## BiCd₆IO₁₂ (C2/m, No. 12)
ML-DFT-HSE06 results
estimated Eg: 1.52 eV

## GeSe₂ (P2₁/c, No. 14), Ru at the Ge position
an ML model of the study of a defect (r²SCAN+rVV10, against HSE06's band edges, with one trapped carrier's self-interaction removed) results
remark: further charges may be stable
formation energy of the defect with the Fermi level at mid-gap, under growth conditions that favour it: 1.97 eV

## Sr₂MgCu₃Ge₄ (P-4m2, No. 115), (103) slab
ML-DFT-r2SCAN results
surface formation energy: 0.88 J/m2

## amorphous AlSiS (atomic ratio Al:Si:S = 9:11:80)
ML-r²SCAN+rVV10 results
remark: a learned potential made the glass
energy of formation from the elements: -0.38 eV per atom